Surrogate-model predictions

Calculations on a film of Ni2Si (001) (Pnma) on HfS2 (0001) (P-3m1) with estimated r²SCAN+rVV10 (remark: this method failed a lab check: work of separation) yield an ideal work of separation (W_sep) of 0.94 J m⁻².

With estimated r²SCAN+rVV10, we obtain for a film of LaSe (100) (Fm-3m) on Zr (0001) (P63/mmc) an ideal work of separation (W_sep) of 1.78 J m⁻².

Calculations on a film of YSi (010) (Cmcm) on MnTiO3 (0001) (R-3) with estimated r²SCAN+rVV10 (remark: this method failed a lab check: work of separation) yield an ideal work of separation (W_sep) of 2.11 J m⁻².

With estimated r²SCAN+rVV10, we obtain for Fd-3m ScNi2(110) on P42/nmc Nb4O5(100) an ideal work of separation (W_sep) of 4.23 J m⁻².

Calculations on a film of CuS2 (100) (Pa-3) on TiN (100) (Fm-3m) with estimated r²SCAN+rVV10 yield an ideal work of separation (W_sep) of 1.39 J m⁻².

With estimated r²SCAN+rVV10, we obtain for a film of Tm (10-10) (P63/mmc) on Nb6C5 (11-1) (C2/m) an ideal work of separation (W_sep) of 3.76 J m⁻².

Calculations on a film of NdPt2 (100) (Fd-3m) on NbPd3 (001) (I4/mmm) with estimated r²SCAN+rVV10 yield an ideal work of separation (W_sep) of 4.07 J m⁻².

With estimated r²SCAN+rVV10, we obtain for the δ-MoN-structured MoN (10−11)/Pt (111) interface (remark: this method has passed no lab check, and failed one on pairs that react) a separation work of 3.68 J m⁻².